Estimates for ideal, clean interfaces

When the SnO$_{2}$(100)/Ti(0001) interface is calculated with surrogate r2SCAN+rVV10 (remark: this method failed a lab check: a work of adhesion's change between two substrates), the interface separation energy is 6.44 J/m^2.
We ran surrogate r2SCAN+rVV10 on the cubic Ca(111)/hexagonal PbI$_{2}$(0001) interface (remark: this method failed a lab check: work of separation) and found that its work of separation per unit area is 0.98 J/m^2.
We ran surrogate r2SCAN+rVV10 on the tetragonal MnF$_{2}$(100)/hexagonal MoS$_{2}$(0001) interface and found that its work of separation per unit area is 0.26 J/m^2.
When the rhombohedral SbI$_{3}$(10$\bar{1}$1)/orthorhombic Ba$_{2}$ZnBi$_{2}$(010) interface is calculated with surrogate r2SCAN+rVV10, the work of separation per unit area is 0.52 J/m^2.
When the orthorhombic ZrSi(001)/C15 NdPt$_{2}$(100) interface is calculated with surrogate r2SCAN+rVV10, the work of separation per unit area is 3.13 J/m^2.
We ran surrogate r2SCAN+rVV10 on the CsCl-type NdCd(110)/rhombohedral LaCuO$_{3}$(01$\bar{1}$2) interface and found that its work of separation per unit area is 5.43 J/m^2.
When the cubic TiC(100)/tetragonal WB(112) interface is calculated with surrogate r2SCAN+rVV10, the work of separation per unit area is 3.75 J/m^2.
We ran surrogate r2SCAN+rVV10 on C2/m TaSb2(001) on Pm-3m BaSnO3(110) (remark: this method failed a lab check: work of separation) and found that its work of separation per unit area is 3.03 J/m^2.
When the TiO2-terminated BaTiO$_{3}$(001)/Au(111) interface is calculated with surrogate r2SCAN+rVV10 (remark: this method failed a lab check: a work of adhesion's change between two substrates), the interface separation energy is 0.85 J/m^2.
When the tetragonal Hf$_{3}$Si$_{2}$(100)/C15 YNi$_{2}$(100) interface is calculated with surrogate r2SCAN+rVV10, the work of separation per unit area is 4 J/m^2.
We ran surrogate r2SCAN+rVV10 on I4/mmm Ca4Bi2O(001) on Fm-3m SrCl2(110) and found that its work of separation per unit area is 0.72 J/m^2.
When I4/mcm Ta2Si(112) on I-42d SiO2(101) is calculated with surrogate r2SCAN+rVV10 (remark: this method failed a lab check: work of separation), the work of separation per unit area is 2.89 J/m^2.
When P43212 SiO2(100) on R-3m RbLaS2(0001) is calculated with surrogate r2SCAN+rVV10, the work of separation per unit area is 0.51 J/m^2.
We ran surrogate r2SCAN+rVV10 on the Pd$_{2}$Si(11$\bar{2}$1)/Cd(0001) interface (remark: this method has passed no lab check, and failed one on pairs that react) and found that its interface separation energy is 1.78 J/m^2.
When Fm-3m ScSb(100) on Pm-3m FeRh(110) is calculated with surrogate r2SCAN+rVV10, the work of separation per unit area is 2.29 J/m^2.
We ran surrogate r2SCAN+rVV10 on the orthorhombic Rb$_{2}$Se$_{3}$(010)/tetragonal ZnGeAs$_{2}$(100) interface and found that its work of separation per unit area is 0.57 J/m^2.
We ran surrogate r2SCAN+rVV10 on Cmcm ScSi(010) on P63/mmc Tc(10-10) and found that its work of separation per unit area is 3.43 J/m^2.
When the D0a TaNi$_{3}$(001)/fcc Au(110) interface is calculated with surrogate r2SCAN+rVV10, the work of separation per unit area is 3.54 J/m^2.
We ran surrogate r2SCAN+rVV10 on the hexagonal SrAg$_{5}$(10$\bar{1}$0)/orthorhombic MgB$_{4}$(001) interface (remark: this method failed a lab check: work of separation) and found that its work of separation per unit area is 2.71 J/m^2.
We ran surrogate r2SCAN+rVV10 on the hexagonal Hf(10$\bar{1}$0)/α-Ga(001) interface and found that its work of separation per unit area is 3.15 J/m^2.
When P4/mmm TiAl(110) on Cmc21 BaMgF4(010) is calculated with surrogate r2SCAN+rVV10 (remark: this method failed a lab check: work of separation), the work of separation per unit area is 0.66 J/m^2.
When the cubic SrHg(111)/rhombohedral NiS(10$\bar{1}$1) interface is calculated with surrogate r2SCAN+rVV10, the work of separation per unit area is 2.47 J/m^2.
When the C40 TaGe$_{2}$(0001)/α-Ga(100) interface is calculated with surrogate r2SCAN+rVV10, the work of separation per unit area is 2 J/m^2.
We ran surrogate r2SCAN+rVV10 on the tetragonal ZrS(001)/orthorhombic PdGe(101) interface and found that its work of separation per unit area is 0.91 J/m^2.
When the cubic MgAu(100)/cubic LaPt$_{2}$(110) interface is calculated with surrogate r2SCAN+rVV10, the work of separation per unit area is 2.64 J/m^2.
We ran surrogate r2SCAN+rVV10 on the orthorhombic Cu$_{3}$Sn(100)/rhombohedral Ga$_{2}$O$_{3}$(01$\bar{1}$2) interface (remark: this method failed a lab check: work of separation) and found that its work of separation per unit area is 1.21 J/m^2.
When P42/mnm RuO2(100) on Cmc21 Si2N2O(010) is calculated with surrogate r2SCAN+rVV10 (remark: this method failed a lab check: work of separation), the work of separation per unit area is 2.3 J/m^2.
We ran surrogate r2SCAN+rVV10 on the hexagonal NbAu$_{2}$(10$\bar{1}$1)/fcc Al(110) interface and found that its work of separation per unit area is 2.88 J/m^2.
When R-3m PtCoO2(0001) on Pm-3m TmTl(100) is calculated with surrogate r2SCAN+rVV10, the work of separation per unit area is 5.84 J/m^2.
We ran surrogate r2SCAN+rVV10 on Fm-3m VH2(111) on P63/mmc Ti2GaN(0001) and found that its work of separation per unit area is 4.59 J/m^2.
We ran surrogate r2SCAN+rVV10 on the cubic Mo$_{3}$Si(110)/α-MoB(001) interface and found that its work of separation per unit area is 4.9 J/m^2.
When the orthorhombic SrZrO$_{3}$(001)/β-PbF$_{2}$(110) interface is calculated with surrogate r2SCAN+rVV10, the work of separation per unit area is 1.24 J/m^2.